Machine-learning estimates, not calculations

compound	functional	work of separation [J/m²]
HfRu (100) on a cobalt distannide (100) substrate	ML-estimated r2SCAN+rVV10	3.4